Estimated by a model fitted to DFT

formula & method & remark & result \\
\hline
Ce(001) bonded to C-terminated W2C(110) & ML-predicted r²SCAN+rVV10 & this method has passed no lab check, and failed one on pairs that react & separation work 4 J m⁻² \\
rock-salt ThSe(100) grown on tetragonal BaS3(100) & ML-predicted r²SCAN+rVV10 & this method failed a lab check: work of separation & ideal work of separation (W_sep) 2 J m⁻² \\
Fm-3m ZrO2(111) on Fddd Ag2SeO4(001) & ML-predicted r²SCAN+rVV10 & - & ideal work of separation (W_sep) 0.9 J m⁻² \\
monoclinic TaSb2(001) grown on tetragonal Hf3Si2(100) & ML-predicted r²SCAN+rVV10 & - & ideal work of separation (W_sep) 3.5 J m⁻² \\
P42/mnm Ti2N(110) on R-3m KErS2(0001) & ML-predicted r²SCAN+rVV10 & this method failed a lab check: work of separation & ideal work of separation (W_sep) 1.1 J m⁻² \\
cubic DyH2(111) grown on B2 HoRh(111) & ML-predicted r²SCAN+rVV10 & - & ideal work of separation (W_sep) 2.1 J m⁻² \\
rhombohedral AgScO2(0001) grown on 4H SiC(11-20) & ML-predicted r²SCAN+rVV10 & - & ideal work of separation (W_sep) 1.8 J m⁻² \\
paraelectric BaAl2O4(0001) grown on rhombohedral InSe(0001) & ML-predicted r²SCAN+rVV10 & - & ideal work of separation (W_sep) 0.4 J m⁻² \\
R-3m RbDyO2(10-11) on P21/c LaVO4(010) & ML-predicted r²SCAN+rVV10 & - & ideal work of separation (W_sep) 1.1 J m⁻² \\
orthorhombic FeAl3Si2(100) grown on cubic PbSe(100) & ML-predicted r²SCAN+rVV10 & this method failed a lab check: work of separation & ideal work of separation (W_sep) 0.8 J m⁻² \\
tetragonal FeNi(100) grown on cubic ZrN(100) & ML-predicted r²SCAN+rVV10 & - & ideal work of separation (W_sep) 2.5 J m⁻² \\
hexagonal NiAs(10-11) grown on fcc Pt(110) & ML-predicted r²SCAN+rVV10 & - & ideal work of separation (W_sep) 3.3 J m⁻² \\
orthorhombic Co2Si(101) grown on fcc Pd(100) & ML-predicted r²SCAN+rVV10 & - & ideal work of separation (W_sep) 4.3 J m⁻² \\
Fm-3m Al(111) on I41/amd Sn(110) & ML-predicted r²SCAN+rVV10 & - & ideal work of separation (W_sep) 1.3 J m⁻² \\
tetragonal MoO2(101) grown on monoclinic YTaO4(001) & ML-predicted r²SCAN+rVV10 & this method failed a lab check: work of separation & ideal work of separation (W_sep) 2.5 J m⁻² \\
Cmcm Hf3AlN(001) on Fm-3m ScSb(100) & ML-predicted r²SCAN+rVV10 & - & ideal work of separation (W_sep) 2 J m⁻² \\
Fm-3m PaN(100) on P2/c ScNbO4(010) & ML-predicted r²SCAN+rVV10 & this method failed a lab check: work of separation & ideal work of separation (W_sep) 2.1 J m⁻² \\
Ag(001) bonded to Ni2Si(100) & ML-predicted r²SCAN+rVV10 & this method has passed no lab check, and failed one on pairs that react & separation work 2.3 J m⁻² \\
Au(111) bonded to Ti-terminated Ti2GaC(0001) & ML-predicted r²SCAN+rVV10 & this method has passed no lab check, and failed one on pairs that react & separation work 4.2 J m⁻² \\
orthorhombic IrGe(001) grown on tetragonal Pd4S(110) & ML-predicted r²SCAN+rVV10 & - & ideal work of separation (W_sep) 3.2 J m⁻² \\
P6/mmm YCu5(0001) on P63/mmc Na3As(10-10) & ML-predicted r²SCAN+rVV10 & this method failed a lab check: work of separation & ideal work of separation (W_sep) 1.3 J m⁻² \\
bcc Ta(110) grown on tetragonal BaTiO3(210) & ML-predicted r²SCAN+rVV10 & this method failed a lab check: work of separation & ideal work of separation (W_sep) 2.3 J m⁻² \\
tetragonal CoSn2(110) grown on cubic KCl(100) & ML-predicted r²SCAN+rVV10 & this method failed a lab check: work of separation & ideal work of separation (W_sep) 0.4 J m⁻² \\
tetragonal CoSn2(110) grown on CsCl-type PrHg(100) & ML-predicted r²SCAN+rVV10 & - & ideal work of separation (W_sep) 2.8 J m⁻² \\